{"compound": "RbAuSeS", "space_group": "I212121", "system": "at 300 K", "method": "ML-r²SCAN", "κ_L (isotopically pure) [W/m·K]": 1.43}
{"compound": "V4SrK2O12", "space_group": "P4/nbm, No. 125", "system": "at 300 K", "method": "ML-r²SCAN", "κ_L (isotopically pure) [W/m·K]": 1.29}
{"compound": "NiRuHf2As2", "space_group": "I-42d, No. 122", "system": "at 300 K", "method": "ML-r²SCAN", "κ_L (isotopically pure) [W/m·K]": 11.2}
{"compound": "Ga4MnHgS8", "space_group": "P-4, No. 81", "system": "at 300 K", "method": "ML-r²SCAN", "κ_L (isotopically pure) [W/m·K]": 3.21}